Surrogate-model predictions

| Formula | Method | Remark | Result |
|---|---|---|---|
| hexagonal CuS(0001)/CsCl-type TlCl(110) junction | estimated r²SCAN+rVV10 | this method failed a lab check: work of separation | interface separation energy 0.61 J/m^2 |
| cubic Ca(111)/orthorhombic AgCuS(001) junction | estimated r²SCAN+rVV10 | this method failed a lab check: work of separation | interface separation energy 2.6 J/m^2 |
| I-42d ZnSnAs2(110) on P4/nmm NdOBr(001) | estimated r²SCAN+rVV10 | - | interface separation energy 0.26 J/m^2 |
| fcc Al(111)/tetragonal VNi3(101) junction | estimated r²SCAN+rVV10 | - | interface separation energy 4.28 J/m^2 |
| Fm-3m ZrC(100) on R-3m PtCoO2(01-12) | estimated r²SCAN+rVV10 | - | interface separation energy 1.89 J/m^2 |
| hexagonal Mo2GaC(10-12)/cubic ZrC(100) junction | estimated r²SCAN+rVV10 | - | interface separation energy 2.09 J/m^2 |
| hexagonal Cr2AlC(10-10)/Cu3Au-type PaIr3(110) junction | estimated r²SCAN+rVV10 | - | interface separation energy 3.49 J/m^2 |
| cubic Ba3SnO(110)/hexagonal YCu5(10-10) junction | estimated r²SCAN+rVV10 | - | interface separation energy 1.18 J/m^2 |
| tetragonal Mo3B2(201)/bcc V(100) junction | estimated r²SCAN+rVV10 | - | interface separation energy 4.73 J/m^2 |
| I41md TaP(001) on Pa-3 SrN2O6(100) | estimated r²SCAN+rVV10 | this method failed a lab check: work of separation | interface separation energy 3.38 J/m^2 |
| rock-salt HoS(100)/monoclinic CoGe(110) junction | estimated r²SCAN+rVV10 | - | interface separation energy 1.88 J/m^2 |
| MAX-phase Zr2InN(0001)/cubic Ti2C(111) junction | estimated r²SCAN+rVV10 | - | interface separation energy 4.5 J/m^2 |
| Fm-3m LaS(100) on Fm-3m PbSe(110) | estimated r²SCAN+rVV10 | this method failed a lab check: work of separation | interface separation energy 0.97 J/m^2 |
| rhombohedral LiPb(10-11)/tetragonal Nb3Si2(100) junction | estimated r²SCAN+rVV10 | - | interface separation energy 2.28 J/m^2 |
| I4/mmm Tb2O2Te(103) on F-43m AlAs(110) | estimated r²SCAN+rVV10 | - | interface separation energy 0.91 J/m^2 |
| Zn(0001) coating on Si3N4(10−10) (α-silicon nitride structure) | estimated r²SCAN+rVV10 | this method failed its lab check | work of interfacial separation per unit area 1.68 J/m^2 |